TiGa2S6 (Fdd2) was studied in ML-r2SCAN meta-GGA, where its electron polaron coupling constant α equals 2.52. Within ML-r2SCAN+rVV10 and r2SCAN, MgAs2F12 (P-1) is found to have an electron polaron coupling constant α of 3.59. half-Heusler ZrRuTe was studied in ML-r2SCAN meta-GGA, where its electron polaron coupling constant α equals 0.330. Ba8Na6In4Sn3O23 (Cmc21) was studied in ML-r2SCAN meta-GGA, where its electron polaron coupling constant α equals 2.46. ThNF (P4/nmm) was studied in ML-r2SCAN meta-GGA, where its electron polaron coupling constant α equals 2.68. AgBiTeSe (I212121) was studied in ML-r2SCAN+rVV10 and r2SCAN, where its electron polaron coupling constant α equals 0.41. LuSeCl (P4/nmm) was studied in ML-r2SCAN+rVV10 and r2SCAN, where its electron polaron coupling constant α equals 1.86. sodium bismuth fluoride (I41/a) was studied in ML-r2SCAN meta-GGA, where its electron polaron coupling constant α equals 7.2. RbSmO2 (R-3m) was studied in ML-r2SCAN meta-GGA, where its electron polaron coupling constant α equals 2.77. YInGe2O7 (C2) was studied in ML-r2SCAN meta-GGA, where its electron polaron coupling constant α equals 1.99. GaIrSe3 (R-3) was studied in ML-r2SCAN+rVV10 and r2SCAN, where its electron polaron coupling constant α equals 0.229. gehlenite (Ca2SiAl2O7) was studied in ML-r2SCAN meta-GGA, where its electron polaron coupling constant α equals 2.73. Within ML-r2SCAN meta-GGA, Si2P2BrO8F (P-1) is found to have an electron polaron coupling constant α of 3.25. Within ML-r2SCAN meta-GGA, YbBi2O6 (P-31m) is found to have an electron polaron coupling constant α of 1.24. BaHg2As2 (Pnma) was studied in ML-r2SCAN meta-GGA, where its electron polaron coupling constant α equals 0.355. Within ML-r2SCAN+rVV10 and r2SCAN, ZnCd3Te4 (P-43m) is found to have an electron polaron coupling constant α of 0.288.